Surrogate-model predictions

Q: What does ML-predicted r²SCAN+rVV10 give for ruthenium (0001) on a Nb3Au (100) substrate?
A: The ideal work of separation (W_sep) is 4.94 J m-2.

Q: What does ML-predicted r²SCAN+rVV10 give for hexagonal cobalt (10-10) on a SrCaSi (001) substrate (remark: this method failed a lab check: work of separation)?
A: The ideal work of separation (W_sep) is 2.25 J m-2.

Q: What does ML-predicted r²SCAN+rVV10 give for lanthanum dihydride (111) on a manganese aluminum (001) substrate?
A: The ideal work of separation (W_sep) is 1.88 J m-2.

Q: What does ML-predicted r²SCAN+rVV10 give for gold (111) on a Zr3Al3C5 (0001) substrate?
A: The ideal work of separation (W_sep) is 2.95 J m-2.

Task: estimate the ML-predicted r²SCAN+rVV10 result for bismuth ruthenate (100) on a Mo5Ge3 (100) substrate.
Answer: ideal work of separation (W_sep) 2.72 J m-2

Q: What does ML-predicted r²SCAN+rVV10 give for Sr2Nb5O9 (001) on a calcium chloride (010) substrate (remark: this method failed a lab check: work of separation)?
A: The ideal work of separation (W_sep) is 0.82 J m-2.

Task: estimate the ML-predicted r²SCAN+rVV10 result for Pnma HfSi(001) on I41/amd Sn(101).
Answer: ideal work of separation (W_sep) 1.87 J m-2

Task: estimate the ML-predicted r²SCAN+rVV10 result for Pm-3n Nb3Au(110) on F-43m CuCl(110) (remark: this method failed a lab check: work of separation).
Answer: ideal work of separation (W_sep) 2.73 J m-2

Task: estimate the ML-predicted r²SCAN+rVV10 result for terbium nitride (100) on a Sr3SiO (010) substrate.
Answer: ideal work of separation (W_sep) 0.97 J m-2

Task: estimate the ML-predicted r²SCAN+rVV10 result for Pm-3n Nb3Te(111) on Im-3m W(110).
Answer: ideal work of separation (W_sep) 4.25 J m-2

Task: estimate the ML-predicted r²SCAN+rVV10 result for cerium (001) in contact with B-terminated niobium diboride (0001) (remark: this method has passed no lab check, and failed one on pairs that react).
Answer: separation work 4.51 J m-2

Q: What does ML-predicted r²SCAN+rVV10 give for I4/mmm TiGa3(101) on Pmmn Cu3Sn(100)?
A: The ideal work of separation (W_sep) is 2.48 J m-2.

Q: What does ML-predicted r²SCAN+rVV10 give for Ti2AlC (0001) on a SRO (010) substrate?
A: The ideal work of separation (W_sep) is 5.73 J m-2.

Task: estimate the ML-predicted r²SCAN+rVV10 result for V3Ge (110) on a HoTl (111) substrate.
Answer: ideal work of separation (W_sep) 3.24 J m-2

Q: What does ML-predicted r²SCAN+rVV10 give for Co2MnSn (110) on an AlGaAs2 (112) [zincblende (110)] substrate (remark: this method failed a lab check: work of separation)?
A: The ideal work of separation (W_sep) is 1.88 J m-2.

Q: What does ML-predicted r²SCAN+rVV10 give for Fm-3m ScB12(110) on Pnma ZrGe(010)?
A: The ideal work of separation (W_sep) is 3.35 J m-2.